Machine-learning estimates, not calculations

{"formula": "tetragonal SrTiO3", "case": "Si-on-Ti substitution and a single C atom replacing Sr on neighbouring sites", "xc": "ML-estimated HSE06", "remark": "shallow levels aren't counted", "transition level above valence band (0/-2) [eV]": 3.2}
{"formula": "wurtzite GaN", "sg": "P63mc", "case": "single Y atom replacing Ga paired with Li substituting for Ga at nearest-neighbour distance", "xc": "ML-HSE06", "remark": "shallow levels aren't counted", "thermodynamic charge transition level (0/-1) from the valence band [eV]": 0.7}
{"formula": "diamond", "case": "N_C substitution beside Cl at a C site", "xc": "ML-predicted HSE06", "remark": "shallow levels aren't counted", "+1/0 ionization level above the VBM [eV]": 3.12}
{"formula": "molybdenite (MoS2)", "sg": "P63/mmc", "case": "vanadium interstitial complexed with W incorporated on the Mo sublattice", "xc": "estimated HSE", "remark": "shallow levels aren't counted", "transition level above valence band (+1/0) [eV]": 1.2}
{"formula": "monoclinic HfO2", "case": "1NN complex of an extra Ni atom between lattice sites with the Si_Hf substitutional defect", "xc": "ML-HSE06", "remark": "shallow levels aren't counted", "thermodynamic 0/-1 level above the valence band [eV]": 4.76}
{"formula": "hafnon (HfSiO4)", "case": "one Cu atom in place of a host Si atom next to Y substituting for Hf", "xc": "surrogate HSE06", "remark": "shallow levels aren't counted", "transition level for -3/-4 relative to the VBM [eV]": 4.24}
{"formula": "cubic InP", "sg": "F-43m", "case": "F on P's site next to Lu on In's site", "xc": "ML-predicted HSE06", "remark": "shallow levels aren't counted", "+1/0 level, VBM-referenced [eV]": 0.94}
{"formula": "wurtzite ZnO", "case": "complex of indium replacing a zinc atom and a beryllium interstitial", "xc": "ML-HSE06", "remark": "shallow levels aren't counted", "+3/+1 level relative to the VBM [eV]": 2.27}
{"formula": "Si (silicon)", "case": "complex formed by a sodium interstitial defect and a vanadium interstitial defect", "xc": "ML-estimated hybrid DFT (HSE06)", "remark": "shallow levels aren't counted", "trap level E_t − E_v (+1/0) [eV]": 0.92}
{"formula": "4H-SiC", "case": "Cl at a site normally held by C with substitutional Cl on the C site as its nearest neighbour", "xc": "estimated HSE06", "remark": "shallow levels aren't counted", "ε(-1/-2) − E_V [eV]": 3.11}
{"formula": "cubic ZnS", "case": "Ag_Zn-Be_Zn pair", "xc": "ML-HSE06", "remark": "shallow levels aren't counted", "+1/0 charge-state transition energy above the VBM [eV]": 0.09}
{"formula": "zircon-type ZrSiO4", "case": "W substituting for Si paired with Y occupying one Zr site at nearest-neighbour distance", "xc": "ML-estimated HSE06", "remark": "shallow levels aren't counted", "0/-1 level relative to the VBM [eV]": 4.5}
{"formula": "fluorite CeO2", "case": "Mg-on-Ce substitution and a single Mg atom replacing Ce on neighbouring sites", "xc": "surrogate HSE06", "remark": "shallow levels aren't counted", "ε(0/-1) − E_V [eV]": 1.26}
{"formula": "h-BN", "sg": "P63/mmc", "case": "complex of a single P atom replacing B and substitutional W on the B site at nearest-neighbour separation", "xc": "surrogate HSE06", "remark": "shallow levels aren't counted", "energy of the +3/+2 transition above the valence band top [eV]": 1.5}
{"formula": "α-Al2O3", "sg": "R-3c", "case": "complex of a vacancy on the Al sublattice and a single Cu atom replacing Al at nearest-neighbour separation", "xc": "ML-HSE06", "remark": "shallow levels aren't counted", "transition level above valence band (+2/+1) [eV]": 0.39}
{"formula": "wurtzite BeO", "case": "Ti on Be's site next to interstitial H", "xc": "ML-HSE06", "remark": "shallow levels aren't counted", "transition level for +1/0 relative to the VBM [eV]": 4.95}
{"formula": "monoclinic ZrO2", "case": "nearest-neighbor pair of a V_Zr vacancy and an As_O substitution", "xc": "ML-HSE06", "remark": "shallow levels aren't counted", "transition level for +5/+3 relative to the VBM [eV]": 0.98}
{"formula": "CaF2", "sg": "Fm-3m", "case": "nearest-neighbor pair of interstitial Mn and a Mn atom occupying a Ca site", "xc": "ML-predicted HSE06", "remark": "shallow levels aren't counted", "transition level above valence band (-1/-2) [eV]": 8.84}
{"formula": "HfZrO4", "sg": "Pc", "case": "La_Hf-F_i pair, an ordered alloy", "xc": "ML-HSE06", "remark": "shallow levels aren't counted", "transition level above valence band (+1/0) [eV]": 0.6}
{"formula": "α-quartz SiO2", "sg": "P3221", "case": "Na on the Si site beside substitutional N on the O sublattice", "xc": "estimated HSE06", "remark": "shallow levels aren't counted", "-2/-3 level relative to the VBM [eV]": 5.72}
{"formula": "w-AlN", "case": "Mg_Al-Sn_Al complex", "xc": "estimated HSE06", "remark": "shallow levels aren't counted", "+1/0 charge-state transition energy above the VBM [eV]": 0.23}
{"formula": "β-Ga2O3", "sg": "C2/m", "case": "1NN complex of P substituting for O with the Mg-on-Ga substitution", "xc": "estimated HSE06", "remark": "shallow levels aren't counted", "+4/+2 thermodynamic level (from VBM) [eV]": 1.84}
{"formula": "beta-Si3N4", "case": "substitutional P on the N site with Si occupying one N site as its nearest neighbour", "xc": "ML-estimated HSE06", "remark": "shallow levels aren't counted", "transition level above valence band (+1/-1) [eV]": 3.49}
{"formula": "bixbyite Y2O3", "case": "single Cl interstitial next to the Na_i defect", "xc": "ML-predicted HSE06", "remark": "shallow levels aren't counted", "energy of the +1/0 transition above the valence band top [eV]": 2.32}
{"formula": "2H-WSe2", "sg": "P63/mmc", "case": "O at a Se site next to Sc on the W site", "xc": "surrogate HSE06", "remark": "shallow levels aren't counted", "ε(0/-1) referenced to the valence band edge [eV]": 0.24}
{"formula": "cubic BAs", "sg": "F-43m", "case": "Ba on B's site next to interstitial Co", "xc": "surrogate HSE06", "remark": "shallow levels aren't counted", "ε(+2/+1) − E_V [eV]": 0.14}
{"formula": "zinc-blende GaAs", "case": "Ga_As-La_Ga complex", "xc": "ML-estimated HSE06", "remark": "shallow levels aren't counted", "energy of the -1/-2 transition above the valence band top [eV]": 0.91}
{"formula": "bixbyite In2O3", "case": "S in place of one O atom next to an Y_In substitution", "xc": "estimated HSE06", "remark": "shallow levels aren't counted", "transition level above valence band (+2/0) [eV]": 1.65}
{"formula": "anatase TiO2", "case": "N substituting for O as a nearest neighbour of Zr substituting for Ti", "xc": "surrogate HSE06", "remark": "shallow levels aren't counted", "thermodynamic charge transition level (+5/-1) from the valence band [eV]": 2.13}
{"formula": "cubic Sc2O3", "case": "1NN complex of the O monovacancy with interstitial Ni", "xc": "ML-predicted HSE06", "remark": "shallow levels aren't counted", "(0/-1) level measured from the valence band maximum [eV]": 5.2}
{"formula": "α-SnO", "sg": "P4/nmm", "case": "Ag on Sn's site next to interstitial Co", "xc": "ML-HSE06", "remark": "shallow levels aren't counted", "location of ε(+1/0) above the valence band edge [eV]": 0.6}